Ag48Pd7Au in I4/mmm, #139; ML-DFT-r2SCAN; interband contribution to ε_2 at 1.25 eV: 4.58
Ca3Al2Ge3 in Cmcm; ML-DFT-r2SCAN; absorption cross section per unit volume of a small sphere in water from 400 to 700 nm: 10.1 μm²/μm³